Estimated by a model fitted to DFT

When Pnma NaMgF3(101) on Pnma Ba3GeO(010) is calculated with estimated r2SCAN+rVV10, the ideal work of separation is 0.88 J m⁻².
When Ce(001)/Mo-ended rhombohedral MoB2-type MoB2(0001) is calculated with estimated r2SCAN+rVV10 (remark: this method has passed no lab check, and failed one on pairs that react), the ideal work of separation is 3.22 J m⁻².
When a SrN2O6(111) [Pa-3]/SrF2(111) [Fm-3m] stack is calculated with estimated r2SCAN+rVV10, the ideal work of separation is 0.35 J m⁻².
When Fm-3m Ir2P(110) on P4/mmm FePt(101) is calculated with estimated r2SCAN+rVV10, the ideal work of separation is 3.36 J m⁻².
When a Bi4Se3(0001) [R-3m]/RbLaO2(0001) [R-3m] stack is calculated with estimated r2SCAN+rVV10 (remark: this method failed a lab check: work of separation), the ideal work of separation is 0.33 J m⁻².
When a BaTiO3(110) [P4mm]/Ga2Se3(010) [Cc] stack is calculated with estimated r2SCAN+rVV10, the ideal work of separation is 1.11 J m⁻².
We ran estimated r2SCAN+rVV10 on Pnma NiGe(101) on R-3m Bi(0001) and found that its ideal work of separation is 1.08 J m⁻².
When a ThGe(100) [Fm-3m]/BaNbO3(110) [Pm-3m] stack is calculated with estimated r2SCAN+rVV10, the ideal work of separation is 1.72 J m⁻².